ML estimates for possibly hypothetical materials

amorphous As57In28Mg15 oxide / ML-r2SCAN+rVV10 (remark: a learned potential made the glass) / per-atom formation energy -1.86 eV per atom
Pt4GaIn3 in #3, (100) face / an ML model of the study of adsorption in HSE06 (starting from r2SCAN's structures) / hydrogen adsorption energy calculated with the HSE06 hybrid functional -0.40 eV
Ag4GeRh3 in #123 / ML-r²SCAN / ħω_p 4.52 eV
FeNi2BiO6 in #146 / ML-HSE06 / electronic part of the relative permittivity (ε_el) 5.85
SnBi2CaN4 in #31 / ML-r²SCAN / optical dielectric constant calculated with r2SCAN 7.87
AlH8C9N2F4 in P21 / ML-r2SCAN+rVV10 / hole eff. mass 5.5 m_e
Pb2BeSrBa2O6 in #1, O-site Cl (Cl_O), growth conditions giving the lowest defect formation energy / ML-r2SCAN with HSE06 band edges (remark: further charges may be stable) / defect formation enthalpy with the Fermi energy at midgap 1.52 eV
Pd4BaGe2 in #136, (201) face / an ML model of the study of adsorption in HSE06+D4 (starting from r2SCAN's structures) / HSE06-D4 E_ad of H -0.56 eV
RuN (ruthenium mononitride) in #71 / ML-HSE06 / predicted bandgap energy 0.00 eV
monolayer HfS2 on Rh(100) / ML-r2SCAN+rVV10 with HSE06 band edges (remark: this method failed a lab check) / electron Schottky barrier 0.60 eV
Rb2GeF6 (rubidium hexafluorogermanate) in #136 / ML-HSE06 / electronic part of the relative permittivity (ε_el) 1.93
Ti6Lu2Yb4O21 in #39, (120) face / ML-r²SCAN / IP 6.42 eV
Pd2CaSr4 in #46, (411) face / an ML model of the study of adsorption in HSE06 (starting from r2SCAN's structures) / CH3 adsorption energy (HSE06) 0.22 eV
Rb3Ge2I7 in #139 / ML-r2SCAN+rVV10 / electron band mass 0.196 m_e
InSi2Ti2N in #43 / ML-r²SCAN / B_0 126 GPa
H23C21NClO4 in #15, temperature: 300 / ML-r²SCAN / κ_L (avg., isotopically pure, 300 K, r2SCAN-BTE) 1.30 W m-1 K-1
Si0.69La0.16Al0.15Ox glass / ML-r²SCAN (remark: a learned potential made the glass) / ΔE_form -3.08 eV per atom
thallium in copper at 450 K / ML-r²SCAN / GB segregation free energy -0.76 eV
junction between β-Al0.25In0.25Ga1.5O3 and β-Al1.5In0.25Ga0.25O3 (substrate: β-Al0.5Ga1.5O3(010)) / an ML model of a dielectric-dependent hybrid+SOC (remark: this method failed a lab check) / valence band step from β-Al1.5In0.25Ga0.25O3 to β-Al0.25In0.25Ga1.5O3 0.23 eV
Zn4SrGe2 in #65 / ML-r²SCAN / shear modulus of elasticity 32.7 GPa
Li/AlGaN2(0001) Schottky contact / ML-r2SCAN with HSE06 band edges (remark: this method failed a lab check) / electron Schottky barrier 0.71 eV
Tl(0001)–rock salt-structured CaO(110) interface / ML-r2SCAN+rVV10 with HSE06 band edges / electron Schottky barrier 2.03 eV
WTaC2 in #123 / ML-PBEsol+SOC / room-temperature resistivity 18.9 micro-ohm cm
Rb2CoBr4 in Pnma / ML-r2SCAN+U+rVV10 / hole eff. mass 6.3 m_e